Machine-learning estimates for known or invented materials

Calculations on NiGeO3H (Cmc2_1, No. 36) with ML-r²SCAN+U yield a bulk modulus of 90 GPa.

With ML-r²SCAN, we obtain for Al10Ga3ZnHfLu (P4mm, No. 99) a resistivity at 300 K of 12 μΩ cm.

Calculations on Cu3Sc2La3Ba15Si3 (P-62m, No. 189) with ML-r²SCAN yield an estimated band gap of 0.0 eV.

Calculations on Ga3CoNiAs3 (C2/m) with ML-r²SCAN yield a formation energy of -0.2 eV per atom.

With ML-r²SCAN+rVV10, we obtain for MnLiKSe2 (I-4m2, No. 119) a mean lattice thermal conductivity with one isotope of each element at 300 K by the Boltzmann equation in r2SCAN of 2.2 W/(m K).

Calculations on IrLu2Ge2 (C2/m, No. 12) with ML-r²SCAN yield a plasma frequency of 3.0 eV.

With ML-r²SCAN, we obtain for non-crystalline SiLaAlON (23.5 at.% Si, 11.4 at.% La, 3 at.% Al, 49.1 at.% O and 13 at.% N) (remark: a learned potential made the glass) a formation energy of -2.8 eV/atom.

Calculations on Mn2SrF8 (C2/m, No. 12) with ML-r²SCAN yield a hole mass of 4 m_e.

With ML-r²SCAN with HSE06 band edges, we obtain for lithium incorporated on the strontium sublattice (Li_Sr) in SrMoO4 (strontium molybdate(VI)) (P4/nbm, No. 125) (at the allowed chemical potentials that minimize its formation energy) (remark: further charges may be stable) a formation energy with Fermi level in mid gap of 1.4 eV.

With ML-r²SCAN, we obtain for NiPt5Ga2 (P4/mmm) a formation energy of -0.5 eV per atom.

With ML-r²SCAN, we obtain for a (010)-oriented RuHfGe2 surface (Pbam, No. 55) a work function of 4.6 eV.

Calculations on AlZr3C (Pm-3m, No. 221) with ML-r²SCAN+rVV10 yield an estimated band gap of 0.0 eV.

With ML-r²SCAN, we obtain for non-crystalline Cr-B-Si (35 at.% B and 23 at.% Si, balance Cr) (remark: a learned potential made the glass; the modulus is about 15% above a fully relaxed glass's) a Young's modulus of 219 GPa.

Calculations on Be29Y2Ge4 (P321, No. 150) with ML-r²SCAN yield a formation energy of -0.1 eV per atom.

With ML-r²SCAN+rVV10, we obtain for Zn(0001) on TaC(110) (rock salt structure) (remark: this method failed a lab check) a work of separation of 2.8 J/m².

With ML-r²SCAN+U, we obtain for WSr2O4 (Cmce, No. 64) a shear modulus of 59 GPa.